Estimated by a model fitted to DFT

Formula; Space group; Case; Method; Remark; Result
wurtzite ZnO; -; Sr at a Zn site beside Ga replacing a Zn atom; surrogate HSE06; -; energy gain upon Ga_Zn(+1) + Sr_Zn(0) → Ga_Zn–Sr_Zn(+1) 0.05 eV
α-quartz SiO2; -; first-neighbour pair formed by the O monovacancy and substitutional Zn on the Si site; ML-HSE06; shallow levels aren't counted; transition level above valence band (+2/+1) 0.19 eV
ceria (CeO2); Fm-3m; first-neighbour pair formed by substitutional Na on the Ce site and a single Ga atom replacing Ce; ML-HSE06; -; charge-conserving binding energy for Ga_Ce(-1) + Na_Ce(-1) → Ga_Ce–Na_Ce(-2) 0.73 eV
zircon-type ZrSiO4; -; Sn_Zr-Zn_Si pair; surrogate HSE06; -; binding energy associated with Sn_Zr(0) + Zn_Si(-2) → Sn_Zr–Zn_Si(-2) 0.24 eV
monoclinic Ga2O3; -; Nb on Ga's site next to Si on Ga's site; surrogate HSE06; -; pair binding energy at total charge +2 -0.29 eV
zinc-blende ZnS; F-43m; nearest-neighbour configuration of substitutional C on the S site and the Zn monovacancy; surrogate HSE06; -; binding energy in the neutral charge state 2.27 eV
ZB GaAs; -; Li on Ga's site next to Zn on Ga's site; ML-predicted HSE06; -; pair binding energy at total charge 0 0.22 eV
4H-SiC; -; nearest-neighbor pair of a H_i interstitial and Ag at a C site; estimated HSE06; -; binding energy of the complex formed via Ag_C(+1) + H_i(+1) → Ag_C–H_i(+2) 0.88 eV
NiSi; -; K_Si–V_Si complex, orthorhombic; surrogate r2SCAN; -; long-range migration barrier 2.14 eV
α-Al2O3; R-3c; substitutional Ba on the Al sublattice paired with a Na atom occupying an Al site; ML-estimated HSE06; shallow levels aren't counted; ε(0/-1) − E_V 1.64 eV
bixbyite Y2O3; -; Ca on Y's site next to Fe on Y's site; ML-HSE06; shallow levels aren't counted; location of ε(0/-1) above the valence band edge 1.3 eV
o-HfO2; Pca21; Cu interstitial next to interstitial Li; estimated HSE06; -; binding energy in the neutral charge state 1.45 eV
molybdenite (MoS2); P63/mmc; first-neighbour pair formed by Lu on the Mo sublattice and Al at a site normally held by Mo; ML-HSE06; shallow levels aren't counted; ε(-2/-3) above the valence band maximum 0.96 eV
wurtzite AlN; -; Ta_Al substitution paired with interstitial chromium; estimated HSE06; shallow levels aren't counted; +4/+3 level, VBM-referenced 0.97 eV
hexagonal La2O3; -; interstitial Sn with charge +2; ML-estimated r2SCAN; -; migration barrier 1.18 eV
cubic In2O3; -; Ga on the O site paired with a Mo_In substitution; ML-predicted HSE06; -; neutral-state association energy 2.2 eV